Estimated by a model fitted to DFT

{"formula": "FeNi3(100) (Pm-3m)/Sr2ZnN2(001) (I4/mmm) interface", "xc": "surrogate r²SCAN+rVV10", "remark": "this method failed a lab check: work of separation", "work of separation per unit area [J m⁻²]": 1.01}
{"formula": "Fd-3m LaNi2(100) on Ia-3 Lu2O3(100)", "xc": "surrogate r²SCAN+rVV10", "remark": "this method failed a lab check: work of separation", "work of separation per unit area [J m⁻²]": 2.19}
{"formula": "R-3m NaN3(01-12) on Pmc21 AlInN2(100) [wurtzite (11-20)]", "xc": "surrogate r²SCAN+rVV10", "work of separation per unit area [J m⁻²]": 0.74}
{"formula": "BaSiF6(11-20) (R-3m)/RbTbSe2(10-14) (R-3m) interface", "xc": "surrogate r²SCAN+rVV10", "work of separation per unit area [J m⁻²]": 0.37}
{"formula": "ZrTe(10-10) (P-6m2)/MoO3(100) (Pnma) interface", "xc": "surrogate r²SCAN+rVV10", "remark": "this method failed a lab check: work of separation", "work of separation per unit area [J m⁻²]": 0.83}
{"formula": "MnPt(110) (P4/mmm)/K2S(110) (Fm-3m) interface", "xc": "surrogate r²SCAN+rVV10", "remark": "this method failed a lab check: work of separation", "work of separation per unit area [J m⁻²]": 0.98}
{"formula": "WN(0001) (P-6m2)/TbMg(111) (Pm-3m) interface", "xc": "surrogate r²SCAN+rVV10", "work of separation per unit area [J m⁻²]": 4.13}
{"formula": "Er(10-10) (P6_3/mmc)/ScGe2(010) (Cmcm) interface", "xc": "surrogate r²SCAN+rVV10", "work of separation per unit area [J m⁻²]": 3.17}
{"formula": "TeO3(11-20) (R-3c)/MnO2(100) (P4_2/mnm) interface", "xc": "surrogate r²SCAN+rVV10", "work of separation per unit area [J m⁻²]": 2.64}
{"formula": "BaPd(010) (Cmcm)/IrO2(100) (P4_2/mnm) interface", "xc": "surrogate r²SCAN+rVV10", "work of separation per unit area [J m⁻²]": 2.31}
{"formula": "YB4(100) (P4/mbm)/W2C(101) (Pbcn) interface", "xc": "surrogate r²SCAN+rVV10", "work of separation per unit area [J m⁻²]": 3.87}
{"formula": "Fm-3m Co2MnSi(111) on P-3m1 Nd2O3(0001)", "xc": "surrogate r²SCAN+rVV10", "remark": "this method failed a lab check: work of separation", "work of separation per unit area [J m⁻²]": 2.3}